To the reader: each result here is what a machine-learned model estimates the named functional would give, not a calculation or measurement. Some random noise has been added.

The E_bind (isolated defects minus complex) for neutral defects obtained with ML-estimated HSE06 for Bi on Cu's site next to interstitial S in Cu2O (Pn-3m) is 1.8 eV.
The predicted complex binding energy (positive means attraction) for neutral pair from neutral constituents for the Sᵢ-Zrᵢ complex in θ-Al₂O₃, using ML-estimated HSE06, is 5.75 eV.
We report the ML-estimated HSE06 pair binding energy (positive = bound) for neutral pair from neutral constituents for a pair made of substitutional Ag on the Ga site and a vanadium interstitial defect in wurtzite GaN as 4.96 eV.
We report the ML-estimated HSE06 pairing energy (positive means attraction) for neutral pair from neutral constituents for the complex formed by interstitial Li and interstitial Mo (Liᵢ–Moᵢ) in cassiterite (tin dioxide) as 0.3 eV.
We consider a Cl substitutional on Te neighboring a C substitutional on Te in zinc-blende cadmium telluride, for which the ML-estimated HSE06 complex binding energy (isolated defects minus complex) for neutral defects is 1.54 eV.
Within the ML-estimated HSE06 approximation, the neutral-state binding energy for Bi occupying one S site and a single Ti adatom in adjacent positions in the monolayer WS2 lattice takes the value about 1.57 eV.
Within the ML-estimated HSE06 approximation, the binding energy (positive if they attract) (between neutral defects) for the phosphorus-carbon pair (PGa–CN) in wurtzite gallium mononitride takes the value 3.87 eV.
We report the ML-estimated HSE06 binding energy of the complex (isolated defects minus complex) for neutral pair from neutral constituents for the complex formed by beryllium substituting for zinc and chromium in an interstitial position in ZnO as 1.03 eV.
Evaluating the defect-defect binding energy for one Ni atom in place of a host W atom directly beside the V_S defect in monolayer WS2 (remark: all defects neutral) with ML-estimated HSE06 gives 1.97 eV.
For the binding energy (neutral pair relative to its separate neutral parts, positive if bound) of Br occupying one S site adjacent to a single B adatom in monolayer WS2, ML-estimated HSE06 yields 3.1 eV.
For reference, the ML-estimated HSE06 E$_b$ (neutral pair from neutral constituents, > 0 is attractive) for the C-S pair (CP–SP) in 3C-GaP is 1.7 eV.
In the case of a Sr<sub>Si</sub>-S<sub>i</sub> pair in zirconium silicate (I4<sub>1</sub>/amd), the E<sub>bind</sub> (energy released on pairing) for neutral defects from ML-estimated HSE06 is 4.98 eV.
Using ML-estimated HSE06, we find that the neutral complex binding energy for the first-neighbour pair formed by a single W adatom and the Pd-on-Mo substitution in monolayer MoSe2 is 2.6 eV.
The ML-estimated HSE06 pair binding energy for a single Y atom replacing W next to a single S adatom in monolayer WS2 (remark: all defects neutral) is about 0.3 eV.
The value we adopt for the ML-estimated HSE06 E_b (neutral defects, isolated defects minus complex) of Bi on As's site next to O on As's site in cubic BAs (F-43m) is 0.7 eV.
